# Properties predicted by machine learning for materials that may not exist (not simulated directly)

| Crystal | Symmetry | Theory | Result |
|---|---|---|---|
| Y7Ni4Bi7Te2S2 | Imm2, no. 44 | ML-DFT-r2SCAN | modulus of elasticity 100 GPa |
| HfPd15Sn4 | P4/mmm, no. 123 | ML-DFT-r2SCAN | bulk resistivity × electron mean free path 45.0 ×10⁻¹⁶ Ω m² |
| In2Mg7 | Pmma, no. 51 | ML-DFT-PBEsol | N(E_F) 0.404 per eV per atom |
| NaMnTe4 | P21/c | ML-DFT-r2SCAN | mean-field transition temperature T_MF 252 K |